Rough figures, taken from calculations and perturbed at random.

For the ΔEm for 3D migration of interstitial F diffusion in bixbyite indium oxide (q=-1), approximate r²SCAN yields 2.28 eV.
We report the approximate HSE06 + SOC conduction band offset (In0.1875Al0.8125As relative to In0.75Al0.25P) for the interface of InAlP (75% In) with InAlAs (18.75% In) on InP(001) as 0.30 eV.
[approximate r²SCAN] The E(solute at interface) − E(solute in bulk Si0.5Ge0.5) for sulfur replacing germanium or silicon at the interface of Si0.5Ge0.5 grown on (001)-oriented germanium (0.78·10¹⁴ at./cm²) (remark: the alloy is an ordered stand-in) is 0.10 eV.
At the approximate dielectric-dependent hybrid + SOC level, the valence band offset (Sr0.5Pb0.5HfO3 relative to SrZrO3) for the interface of Sr0.5Pb0.5HfO3 with SrZrO3 on SrZrO3(001) is 0.9 eV.
Within approximate r2SCAN+rVV10 with HSE06 band edges, the conduction band offset (PtS2 relative to Mo0.75W0.25S2) for PtS2 on Mo0.75W0.25S2 comes to 0.17 eV.
Applied to a film of Mn3Lu on amorphous HfSiO4 (remark: a learned potential made the glass), approximate r²SCAN gives the unrelaxed W_sep as 2.31 J/m2.
The approximate r²SCAN value of the upper bound on the migration barrier in the (2 0 -1) plane for Pd migration by the interstitial mechanism in Al2O3 (C2/m, θ-phase, charge 0) is 2.4 eV.
For In substituting for Si in atomic plane 5 of the interface between amorphous Ni0.50(Si,Ge)0.50 and Si0.5Ge0.5 (site 1, coordinated by 1 Ge and 3 Si, sample 4), the segregation energy relative to the bulk expected from approximate r2SCAN (VASP, relaxed, spin orbit: False) is -0.16 eV.
The E(solute at interface) − E(solute in bulk In0.5Al0.5As) that approximate r²SCAN assigns to P substituting for As at the In0.5Al0.5As/In0.5Ga0.5As(001) heterointerface (1.44·10¹⁴ at./cm²) is 0.0 eV.
